ML estimates (not calculations)

Within ML-DFT (PBEsol), Y28ThMg7Cu6Ni21 (R-3m) is found to have a bulk modulus of 76 GPa.